Rough figures, taken from calculations and perturbed at random.

System: interstitial Co (Coᵢ) diffusion in C (Fd3̄m, diamond-cubic, net charge 0, unpaired electrons: 1); functional: approximate r²SCAN; migration barrier (in all three dimensions): 0.09 eV.
The entry for the La–vacancy pair moving on the Ti sublattice in TiO₂ (P4₂/mnm, rutile, net charge -5) (remark: The guest and the vacancy have formal charges of one sign, so they may repel, and be kept together only by the definition) records the approximate r²SCAN migration barrier (in all three dimensions) as about 2.0 eV.
Property: migration barrier (in all three dimensions); system: Zr migration by the interstitial mechanism in Y3Al5O12 (Ia-3d, garnet, charge +4) (remark: In r2SCAN a form with the displaced host atom further from the guest, or the host further rearranged, lies up to 0.2 eV below the lowest compact form); approximate HSE06 value: about 2.19 eV.
The approximate r²SCAN data give the migration barrier (in all three dimensions) for interstitial Zr (Zrᵢ) diffusion in CdTe (F4̄3m, zinc-blende, net charge +4) as about 1.13 eV.
Approximate r²SCAN migration barrier (in all three dimensions) for interstitial Cr (Crᵢ) diffusion in Y₃Al₅O₁₂ (Ia3̄d, garnet, triply positive, unpaired electrons: 3): about 1.6 eV.
Going by approximate r²SCAN, the migration barrier (in all three dimensions) for Sn migration by the vacancy mechanism in InP (F-43m, zinc-blende, on In's site, paired with a vacancy of In, charge -2) should be about 2.03 eV.
Property: migration barrier (in all three dimensions); system: Cr migration by the vacancy mechanism in Al (Fm-3m, fcc, on Al's site, paired with a vacancy of Al) (remark: The lowest form has the vacancy as far from the guest as the definition allows, so they may repel, and be kept together only by the definition); approximate r²SCAN value: about 1.40 eV.
For a system consisting of Mn migration by the interstitial mechanism in YOF (R-3m, rhombohedral, charge +3, unpaired electrons: 4) (remark: r2SCAN's barrier changed by +0.32 eV from the smaller supercell to the larger, so it may not be converged in the cell's size; In r2SCAN a form with the displaced host atom further from the guest, or the host further rearranged, lies up to 0.4 eV below the lowest compact form; In r2SCAN the search met a form with two or more host atoms on other elements' sites, 2.9 eV under the path's top; The r2SCAN search in 96 sites also met a path whose top is at only about 2.0 eV; The lowest form's or the saddle's largest moves, in the smaller cell and then in HSE06, add up to over 0.8 Å, so HSE06's value is less sure), the approximate r²SCAN migration barrier (within the (0 0 1) plane) is 2.77 eV.
We report the approximate HSE06 migration barrier (in all three dimensions) for F migration by the vacancy mechanism in HfSiO4 (I41/amd, zircon-type, on O's site, paired with a vacancy of O, charge +1) as about 4.7 eV.
Note on interstitial Sn (Snᵢ) diffusion in C (Fd3̄m, diamond-cubic, doubly positive) (remark: r2SCAN's barrier changed by -0.55 eV from the smaller supercell to the larger, so it may not be converged in the cell's size; In r2SCAN a form with the displaced host atom further from the guest, or the host further rearranged, lies up to 0.5 eV below the lowest compact form): migration barrier (in all three dimensions) with approximate HSE06 is about 4.5 eV.
For interstitial Hf (Hfᵢ) diffusion in YF₃ (Pnma, orthorhombic, net charge +4) (remark: The lowest form's or the saddle's largest moves, in the smaller cell and then in HSE06, add up to over 0.8 Å, so HSE06's value is less sure), we find the approximate r²SCAN migration barrier (along [0 1 0]) to be 1.36 eV.
As for interstitial Ga (Gaᵢ) diffusion in Sc₂O₃ (Ia3̄, bixbyite, triply positive), the migration barrier (in all three dimensions) with approximate r²SCAN comes out at 1.28 eV.
